Surrogate-model predictions

Q: What does ML-estimated HSE06 give for the 1NN complex of F on the O sublattice with one Fe atom in an interstitial position in bixbyite In2O3?
A: The binding energy (positive if they attract) (Fermi level at mid-gap) is -0.72 eV.

Task: estimate the ML-HSE06 result for an extra, interstitial Cl atom beside an Au_Si substitution in silicon.
Answer: pair binding energy (Au_Si(-1) + Cl_i(+1) → Au_Si–Cl_i(0)) 1.25 eV

Q: What does ML-predicted r2SCAN give for interstitial Zr atoms carrying total charge 0 in GaSb (zinc-blende)?
A: The migration energy is 1.45 eV.

Q: What does ML-predicted HSE06 give for Cr at an interstitial site directly beside the Cu-on-B substitution in cubic BN?
A: The binding energy associated with Cu_B(-2) + Cr_i(+1) → Cu_B–Cr_i(-1) is 2.63 eV.

Task: estimate the estimated r2SCAN result for the Al_Nb–V_Nb complex in bcc Nb.
Answer: migration enthalpy 0.97 eV

Task: estimate the estimated HSE06 result for the first-neighbour pair formed by the S_O substitutional defect and N on the O sublattice in MgO in Fm-3m (remark: shallow levels aren't counted).
Answer: position of the +2/+1 level above the VBM 0.96 eV

Task: estimate the surrogate HSE06 result for Ru migration by the interstitial mechanism in GaN in P63mc (wurtzite, charge 0).
Answer: energy barrier for diffusion (excluding formation) 1.25 eV

Task: estimate the ML-predicted HSE06 result for Ga on O's site next to interstitial C in hexagonal GeO2.
Answer: pair binding energy at total charge 0 3 eV

Q: What does estimated HSE06 give for a nearest-neighbor pair of substitutional W on the Ga sublattice and substitutional Re on the Ga sublattice in CuAu-I ordered InGaAs2 in P-4m2 (an ordered alloy)?
A: The binding energy for Re_Ga(0) + W_Ga(+1) → Re_Ga–W_Ga(+1) is 0.18 eV.

Task: estimate the ML-HSE06 result for a complex of Si on the Al sublattice and a single C interstitial at nearest-neighbour separation in wurtzite AlN in P63mc (remark: shallow levels aren't counted).
Answer: transition level above valence band (0/-1) 3.32 eV

Q: What does surrogate HSE06 give for substitutional Ga on the O site as a nearest neighbour of substitutional W on the Zr site in monoclinic ZrO2 in P21/c (remark: shallow levels aren't counted)?
A: The ε(+2/+1) referenced to the valence band edge is 2.5 eV.

Task: estimate the ML-estimated r2SCAN result for the -2 state of Nb substituting Al and migrating via a Al vacancy in Al2O3 in R-3c (corundum).
Answer: activation energy for migration 2.63 eV

Q: What does ML-HSE06 give for substitutional K on the Si site and N at an interstitial site side by side in zircon-type HfSiO4?
A: The binding energy of the pair in charge state +1 is 2.95 eV.

Q: What does surrogate HSE06 give for the nearest-neighbour configuration of a single Fe atom replacing Zn and the Sc-on-Zn substitution in wurtzite ZnO (remark: shallow levels aren't counted)?
A: The thermodynamic +2/+1 level above the valence band is 1.29 eV.

Q: What does estimated HSE06 give for Y at a site normally held by In adjacent to the Al_Zn substitutional defect in InGaZnO4 in P2/m (an ordered alloy)?
A: The energy gain upon Al_Zn(+1) + Y_In(0) → Al_Zn–Y_In(+1) is 0.05 eV.

Q: What does estimated HSE06 give for the 1NN complex of the K-on-Zr substitution with Te at a site normally held by O in HfZrO4 in Pc (an ordered alloy)?
A: The binding energy (positive if they attract) (K_Zr(-3) + Te_O(0) → K_Zr–Te_O(-3)) is 0.75 eV.

Task: estimate the ML-estimated HSE06 result for selenium at an oxygen site beside nitrogen at an oxygen site in rutile SnO2 in P42/mnm (remark: shallow levels aren't counted).
Answer: transition level above valence band (+4/+3) 0.55 eV

Q: What does ML-r2SCAN give for the +3 state of interstitially diffusing Ni in cuprite Cu2O?
A: The kinetic barrier to long-range diffusion is 0.69 eV.

Q: What does ML-estimated HSE06 give for C at a site normally held by Sr immediately neighbouring W occupying one Sr site in tetragonal SrTiO3?
A: The fixed-charge binding energy (q = +2) is 0.9 eV.

Task: estimate the ML-r2SCAN result for interstitial C atoms in charge state -2 in α-quartz SiO2.
Answer: energy barrier for diffusion (excluding formation) 1.99 eV

Task: estimate the surrogate HSE06 result for a nearest-neighbor pair of an extra, interstitial nitrogen atom and a tellurium atom occupying a nitrogen site in orthorhombic Si2N2O.
Answer: pair binding energy (Te_N(+1) + N_i(-2) → Te_N–N_i(-1)) 3.08 eV

Task: estimate the ML-HSE06 result for C at a site normally held by Ge and Cu occupying one Ge site side by side in germanium.
Answer: binding energy (positive if they attract) (Fermi level at mid-gap) 0.36 eV

Q: What does ML-predicted r2SCAN give for interstitial Ge carrying total charge +2 in TiO2 in I41/amd (anatase)?
A: The migration barrier is 1.14 eV.

Task: estimate the surrogate r2SCAN result for In_C with a neighbouring V_C in the -2 charge state in 3C-SiC.
Answer: migration enthalpy 5.4 eV